Estimated by a model fitted to DFT

estimated r2SCAN+rVV10 predicts that MgF2(100) on an AgCoO2(0001) substrate has a work of separation of 0.28 J/m².
estimated r2SCAN+rVV10 gives Ba3MgNb2O9(11-20) on a Pb3O4(100) substrate a work of separation of 1.51 J/m².
estimated r2SCAN+rVV10 gives LaS(100) on a HoAs(100) substrate a work of separation of 1.57 J/m².
estimated r2SCAN+rVV10 gives HgIn(01-12) on a Ni3S2(21-31) substrate a work of separation of 1.01 J/m².